ordered Sn0.5Ge0.5O2 [Cmmm], (0 1 0)-oriented surface by ML-r2SCAN -> specific surface energy 1.2 J/m^2